These calculated values have been blurred a little, so none is exact.

Approximate dielectric-dependent hybrid + SOC predicts the E$_c$(Na$_{0.5}$Ag$_{0.5}$TaO$_3$) - E$_c$(K$_{0.5}$Na$_{0.5}$NbO$_3$) for the K$_x$Na$_{1-x}$NbO$_3$ (x = 0.5)/Na$_x$Ag$_{1-x}$TaO$_3$ (x = 0.5) interface on a (001) SrTiO$_3$ substrate (remark: this method failed a lab check: barrier for electrons) to be about 0.9 eV.
If you need the E$_c$(MgTe) - E$_c$(Hg$_{0.25}$Mg$_{0.75}$Se$_{0.0625}$Te$_{0.9375}$) for the Hg$_{0.25}$Mg$_{0.75}$Se$_{0.0625}$Te$_{0.9375}$/MgTe interface on a (001) CdTe substrate, approximate HSE06 + SOC gives about 0.85 eV.
Entry for the InP/In$_{0.8125}$Al$_{0.1875}$As$_{0.125}$P$_{0.875}$ interface on a (001) InP substrate: approximate HSE06 + SOC E$_c$(In$_{0.8125}$Al$_{0.1875}$As$_{0.125}$P$_{0.875}$) - E$_c$(InP) = about -0.01 eV.
What does approximate HSE06 + SOC give for the E$_c$(In$_{0.125}$Ga$_{0.875}$As$_{0.3125}$Sb$_{0.6875}$) - E$_c$(In$_{0.6875}$Al$_{0.3125}$As) of the In$_x$Al$_{1-x}$As (x = 0.6875)/In$_{0.125}$Ga$_{0.875}$As$_{0.3125}$Sb$_{0.6875}$ interface on a (001) InP substrate? 0.11 eV.
Density functional theory with approximate HSE06 + SOC puts the E$_c$(Si$_{0.28125}$Ge$_{0.71875}$) - E$_c$(Si) for the Si/Si$_{1-x}$Ge$_x$ (x = 0.71875) interface on a (110) Si substrate at 0.2 eV.
When the In$_{0.5}$Al$_{0.5}$As$_{0.75}$Sb$_{0.25}$/In$_{0.625}$Al$_{0.375}$As$_{0.75}$Sb$_{0.25}$ interface on a (001) InAs$_{0.4375}$P$_{0.5625}$ substrate is treated with approximate HSE06 + SOC, the E$_c$(In$_{0.625}$Al$_{0.375}$As$_{0.75}$Sb$_{0.25}$) - E$_c$(In$_{0.5}$Al$_{0.5}$As$_{0.75}$Sb$_{0.25}$) is about -0.1 eV.
Turning to the GaN/Al$_x$Ga$_{1-x}$N (x = 0.25) interface on a (0001) GaN substrate, the approximate HSE06 + SOC E$_c$(Al$_{0.25}$Ga$_{0.75}$N) - E$_c$(GaN) amounts to 0.36 eV.
Going by approximate HSE06 + SOC, the E$_c$(GaN) - E$_c$(In$_{0.125}$Ga$_{0.875}$N) for the In$_x$Ga$_{1-x}$N (x = 0.125)/GaN interface on a (0001) Al$_{0.125}$Ga$_{0.875}$N substrate should be 0.5 eV.
